Machine-learning estimates, not calculations

Compound  Method  Remark  Result
cubic ScB12(100) deposited on orthorhombic OsP2(010)  estimated r2SCAN+rVV10  this method failed a lab check: work of separation  ideal work of separation (W_sep) 2.99 J/m^2
monoclinic Y2Si2O7(010) deposited on cubic GeTe(100)  estimated r2SCAN+rVV10  -  ideal work of separation (W_sep) 0.74 J/m^2
tetragonal IrO2(100) deposited on orthorhombic RuB2(110)  estimated r2SCAN+rVV10  -  ideal work of separation (W_sep) 3.41 J/m^2
La(111) on LaInO3(010)  estimated r2SCAN+rVV10  this method failed a lab check: a work of adhesion's change between two substrates  separation work 3.94 J/m^2
hexagonal YCuO2(11-22) deposited on cubic GeTe(100)  estimated r2SCAN+rVV10  -  ideal work of separation (W_sep) 0.73 J/m^2
Cc Ga2Se3(010) on Amm2 BaTiO3(010)  estimated r2SCAN+rVV10  -  ideal work of separation (W_sep) 0.99 J/m^2
hexagonal NdGa2(10-11) deposited on orthorhombic Ga(001)  estimated r2SCAN+rVV10  -  ideal work of separation (W_sep) 1.86 J/m^2
cubic TbHg(100) deposited on hexagonal Li3P(0001)  estimated r2SCAN+rVV10  this method failed a lab check: work of separation  ideal work of separation (W_sep) 1.31 J/m^2
hexagonal YB2(10-11) deposited on tetragonal ZrO2(001)  estimated r2SCAN+rVV10  this method failed a lab check: work of separation  ideal work of separation (W_sep) 1.66 J/m^2
rhombohedral TlBiS2(0001) deposited on cubic Li2Te(111)  estimated r2SCAN+rVV10  -  ideal work of separation (W_sep) 0.24 J/m^2
tetragonal Co2B(101) deposited on cubic Ca(111)  estimated r2SCAN+rVV10  -  ideal work of separation (W_sep) 2.69 J/m^2
Fm-3m Al(111) on P-6m2 LiPd(10-11)  estimated r2SCAN+rVV10  -  ideal work of separation (W_sep) 2.88 J/m^2
orthorhombic BiNbO4(010) deposited on trigonal SnSe2(0001)  estimated r2SCAN+rVV10  -  ideal work of separation (W_sep) 0.23 J/m^2
hexagonal V2GaC(0001) deposited on cubic Fe3O4(111)  estimated r2SCAN+rVV10  -  ideal work of separation (W_sep) 3.94 J/m^2
P63/mmc Ti3Al(0001) on Im-3m Na(110)  estimated r2SCAN+rVV10  -  ideal work of separation (W_sep) 1.33 J/m^2
P41212 SiO2(100) on Pm-3m KZnF3(110)  estimated r2SCAN+rVV10  -  ideal work of separation (W_sep) 2.23 J/m^2
cubic Rh(100) deposited on cubic Ba2MgWO6(100)  estimated r2SCAN+rVV10  this method failed a lab check: work of separation  ideal work of separation (W_sep) 1.6 J/m^2
cubic PbF2(110) deposited on tetragonal Cu2WS4(001)  estimated r2SCAN+rVV10  -  ideal work of separation (W_sep) 0.24 J/m^2
Ccce AuSn4(010) on P-3m1 PtSe2(0001)  estimated r2SCAN+rVV10  -  ideal work of separation (W_sep) 0.48 J/m^2
cubic Al(110) deposited on tetragonal ZnSiAs2(110)  estimated r2SCAN+rVV10  this method failed a lab check: work of separation  ideal work of separation (W_sep) 1.19 J/m^2
I-43m Pd16S7(110) on Fm-3m Mg2Ge(110)  estimated r2SCAN+rVV10  this method failed a lab check: work of separation  ideal work of separation (W_sep) 2.61 J/m^2
RuAl(110) on TaN-terminated tungsten carbide-structured TaN(10−11)  estimated r2SCAN+rVV10  this method has passed no lab check, and failed one on pairs that react  separation work 3.82 J/m^2
orthorhombic Ir3Si4(100) deposited on orthorhombic FeAl3Si2(100)  estimated r2SCAN+rVV10  -  ideal work of separation (W_sep) 3 J/m^2
cubic La(111) deposited on hexagonal AlN(0001)A  estimated r2SCAN+rVV10  this method failed a lab check: work of separation  ideal work of separation (W_sep) 3.21 J/m^2